Machine-learning estimates, not calculations

Q: What does estimated HSE06 give for a N substitutional on O paired with a Te substitutional on O in monoclinic hafnium oxide?
A: The pairing energy ((N_O–Te_O)⁻³ from N_O⁻¹ + Te_O⁻², isolated defects minus complex) is 0.03 eV.